Surrogate-model predictions

crystal & functional & remark & work of separation [J/m²] \\
\hline
Pnnm NiSb2(010) on I4/m Ti4O5(101) & estimated r²SCAN+rVV10 & - & 2.45 \\
CoSi (100) on top of LaGa₂ (0001) & estimated r²SCAN+rVV10 & - & 2.78 \\
CuAu (101) on top of BiI₃ (0001) & estimated r²SCAN+rVV10 & this method failed a lab check: work of separation & 0.54 \\
DyH₂ (111) on top of K₃As (0001) & estimated r²SCAN+rVV10 & this method failed a lab check: work of separation & 0.43 \\
Co₂MnAl (100) on top of FeCo (110) & estimated r²SCAN+rVV10 & - & 4.9 \\
BaAg₂ (011) on top of Zr₅Te₆ (101̄1) & estimated r²SCAN+rVV10 & - & 0.82 \\
P-3m1 BaMg2Sb2(0001) on P63/mmc MoTe2(0001) & estimated r²SCAN+rVV10 & - & 0.39 \\
Cmc21 Mg2PN3(100) on P63/mmc BaAgP(10-12) & estimated r²SCAN+rVV10 & - & 0.92 \\
MgSc₂S₄ (100) on top of ZnTiO₃ (101̄4) & estimated r²SCAN+rVV10 & - & 1.34 \\
Cu₂ZnGeS₄ (001) on top of GaP (110) & estimated r²SCAN+rVV10 & - & 0.58 \\
YCo₅ (101̄0) on top of Ho₂O₂Se (011̄1) & estimated r²SCAN+rVV10 & this method failed a lab check: work of separation & 2 \\
Sr (0001) on top of Os (0001) & estimated r²SCAN+rVV10 & - & 2.6 \\
P4/mcc NbTe4(100) on Im-3m Mo(110) & estimated r²SCAN+rVV10 & - & 2.09 \\
Ibam Ba2ZnAs2(010) on Cmmm CdUO4(010) & estimated r²SCAN+rVV10 & - & 0.79 \\
Cu₃TaSe₄ (110) on top of SiGe (110) & estimated r²SCAN+rVV10 & - & 1.04 \\
Fd-3m Pd13Te3(111) on P63/mmc Be(10-11) & estimated r²SCAN+rVV10 & - & 3.73 \\
Zr₃Al₃C₅ (0001) on top of Pd₃S (001) & estimated r²SCAN+rVV10 & - & 3.33 \\
Mo₅Si₃ (101) on top of MnF₂ (100) & estimated r²SCAN+rVV10 & this method failed a lab check: work of separation & 1.25 \\
I4/mmm Pr2O2Te(101) on P42/mmc PtS(112) & estimated r²SCAN+rVV10 & - & 1.05 \\
Fd-3m C(111) on F-43m BAs(111)B & estimated r²SCAN+rVV10 & - & 3.44 \\
Ti₅Al₂C₃ (0001) on top of Pt₃Ge (211) & estimated r²SCAN+rVV10 & - & 5.08 \\
TaSi₂ (101̄0) on top of CaBr₂ (110) & estimated r²SCAN+rVV10 & this method failed a lab check: work of separation & 0.61 \\
Ar (100) on top of rhombohedral LaAlO₃ (101̄4) & estimated r²SCAN+rVV10 & - & 0.19 \\
Fm-3m Pt(100) on Pmmn RuB2(001) & estimated r²SCAN+rVV10 & - & 4.93 \\
Ag₃PO₄ (110) on top of SrF₂ (110) & estimated r²SCAN+rVV10 & - & 0.83 \\
baddeleyite-type HfO₂ (111)/Ni (001) interface & estimated r²SCAN+rVV10 & this method failed a lab check: a work of adhesion's change between two substrates & 1.66 \\
Y₅Si₃ (0001) on top of Mg₂Sn (111) & estimated r²SCAN+rVV10 & this method failed a lab check: work of separation & 2.14 \\
Ir₃Si₄ (100) on top of YRh₂ (100) & estimated r²SCAN+rVV10 & - & 4.14 \\
Ni₃S₂ (101̄1) on top of Sb₂Se₃ (100) & estimated r²SCAN+rVV10 & this method failed a lab check: work of separation & 0.56 \\
ScGe₂ (010) on top of TaAs₂ (201̄) & estimated r²SCAN+rVV10 & - & 2.28 \\
BeF₂ (101̄0) on top of Li₂S (110) & estimated r²SCAN+rVV10 & - & 0.85 \\
Y₄C₅ (010) on top of NaInS₂ (101̄1) & estimated r²SCAN+rVV10 & this method failed a lab check: work of separation & 1.77 \\